{"compound": "BiMgBa2Sb", "space_group": "Cmc21, No. 36", "system": "C substitutional on Sb (C_Sb)", "method": "ML-DFT-HSE06", "remark": "further charges may be stable", "(0/+1) charge transition level below the CBM [eV]": 0.97}
{"compound": "Sr3SbN", "space_group": "P63/mmc", "system": "O on N's site", "method": "ML-r²SCAN+rVV10 with HSE06 band edges", "remark": "further charges may be stable", "(0/+1) charge transition level below the CBM [eV]": 0.00}
{"compound": "ScAl3O6", "space_group": "Cmc21, No. 36", "system": "Zr substitutional on Sc (Zr_Sc)", "method": "ML-r²SCAN with HSE06 band edges", "remark": "further charges may be stable", "(0/+1) charge transition level below the CBM [eV]": 1.11}
{"compound": "Ta2O5", "space_group": "Cmcm", "system": "F on O's site", "method": "ML-r²SCAN+rVV10 with HSE06 band edges", "remark": "further charges may be stable", "(0/+1) charge transition level below the CBM [eV]": 0.36}
{"compound": "CaC2O4", "space_group": "Pmna, No. 53", "system": "F substitutional on O (F_O)", "method": "ML-r²SCAN with HSE06 band edges", "remark": "further charges may be stable", "(0/+1) charge transition level below the CBM [eV]": 2.27}
{"compound": "ordered BaTe0.25S0.75", "space_group": "R3m, No. 160", "system": "Si substitutional on Ba (Si_Ba)", "method": "ML-DFT-HSE06", "remark": "further charges may be stable", "(0/+1) charge transition level below the CBM [eV]": 1.51}
{"compound": "ordered Hg0.25Cd0.75Se", "space_group": "Pmn21, No. 31", "system": "Ga substitutional on Cd (Ga_Cd)", "method": "ML-r²SCAN+rVV10 with HSE06 band edges", "remark": "further charges may be stable", "(0/+1) charge transition level below the CBM [eV]": 0.00}
{"compound": "GaSb", "space_group": "F-43m, No. 216", "system": "Sn substitutional on Ga (Sn_Ga)", "method": "ML-DFT-HSE06", "remark": "further charges may be stable", "(0/+1) charge transition level below the CBM [eV]": 0.00}